ML-r2SCAN+U predicts that Al₇Cu₄BiO₁₆ (space group No. 10) has a bulk elastic modulus of 183 GPa.
ML-r2SCAN+rVV10 gives a two-layer ZrI₄ slab (remark: this method failed a lab check) a work of separation W_sep of 0.201 J/m².
ML-r2SCAN+rVV10 with HSE06 band edges predicts that monolayer GeS on Rh(100) (remark: this method failed a lab check) has an n-SBH of 0.76 eV.
ML-r2SCAN gives the (01-12) surface plane of Rh₂FeSc (space group No. 166) a γ_surf of 2.01 J/m².
ML-r2SCAN+rVV10 predicts that the interface between K(110) and anti-rutile-structured Ti₂N(110) (remark: this method failed a lab check) has a W_sep of 0.89 J/m².
ML-HSE06 gives the (10-11) surface plane of RhInSe₃ (space group No. 148) (from the bulk band edges) an E_vac − E_VBM of 5.79 eV.
ML-r2SCAN+rVV10 predicts that Bi₁₂LaMg₁₅Br₄ (space group No. 229) has a formation energy of -0.50 eV/atom.
ML-HSE06 predicts that amorphous Si₀.₈Mg₀.₁₆Y₀.₀₄OxNy (N/(N+O) = 0.39) (remark: a learned potential made the glass) has a predicted band gap including tail states of 4.42 eV.
ML-r2SCAN gives Ni₂O₂H₂BrCl (space group No. 8) an electron band mass of 7.3 m_e.
ML-HSE06 gives F_S in Ag₂SrS₂ (space group No. 141) (remark: further charges may be stable) a (0/-) CTL above the VBM of 1.81 eV.
ML-r2SCAN with hybrid band edges predicts that amorphous Y₀.₇Hf₀.₃O₁.₆₅/GaN (remark: a learned potential made the glass; this method failed a lab check) has an electron tunneling barrier of 1.56 eV.
ML-r2SCAN gives Ru alloyed with Zr (T = 550 K) a grain boundary segregation free energy of -0.65 eV.
ML-HSE06 gives the (10-17) surface of HgBF4 (space group R-3m) (from the bulk band edges) an E_vac − E_VBM of 9.13 eV.
ML-r2SCAN predicts that TaCu3Te3As2Se4 (space group P-1) has an electron band mass of 0.73 m_e.
ML-r2SCAN+rVV10 with HSE06 band edges predicts that trigonal CaMg₂Bi₂(0001) with a matlockite-type BaHCl(101) overlayer has a VBO (BaHCl relative to CaMg₂Bi₂) of -3.76 eV.
ML-r2SCAN+rVV10 with HSE06 band edges gives hexagonal BeO(11-20) with a rhombohedral RbSmO₂(10-14) overlayer (remark: 4f levels left out) a VBO (RbSmO₂ relative to BeO) of 1.41 eV.
ML-r2SCAN predicts that Nb₃Pb/GaN(10-10) has an interface energy of 0.99 J/m².
ML-HSE06 predicts that amorphous Sb₁₂Se₃₈Si₁₂Te₃₈ (remark: a learned potential made the glass) has a predicted gap without tail states of 1.67 eV.
ML-r2SCAN+U and HSE06 gives Ca₂K₂RbF₇ (space group No. 139) an ε_∞ of 1.95.
ML-PBEsol predicts that ScCaSi₃N₅ (space group No. 12) has a formation energy of -1.36 eV/atom.
ML-r2SCAN+rVV10 gives SnSe(100) (Pnma) with a rhombohedral Sb₂Te₃(0001) overlayer, fit 2 (remark: this method failed a lab check) a W_sep of 0.34 J/m².
ML-r2SCAN predicts that ordered NiSnGeAs₁.₅P₁.₅ (space group No. 143) has a predicted bandgap energy of 0.00 eV.
ML-HSE06 gives MgNi5As4 (space group C2) a predicted bandgap energy of 0.00 eV.
ML-r2SCAN+rVV10 gives amorphous B–C–H (4 at.% B, 53 at.% C and 43 at.% H, ρ = 1.890 g/cm³) (remark: a learned potential made the glass) a modulus of elasticity in tension of 141 GPa.